{"compound": "CsHg2VF8", "space_group": "P-1", "method": "ML-r2SCAN+rVV10", "hole effective mass mp* [m_e]": 16.4}